Learned estimates of DFT results.

We ran ML-r2SCAN on LaS on InP(110) and found that its interface energy is 0.42 J/m².

When Sr-site Li (Li_Sr) in SrNa4P2 in R-3m (at the defect's most favorable μ limit) is calculated with ML-r²SCAN with HSE06 band edges (remark: further charges may be stable), the formation energy with Fermi level in mid gap is 0.97 eV.

When ordered K0.5Na1.5ZrUO6 in Pca21 is calculated with ML-HSE06, the electronic permittivity is 3.60.

We ran ML-HSE06 on ordered CaMo0.5W0.5N2 in P63/mmc and found that its static dielectric constant is 20.8.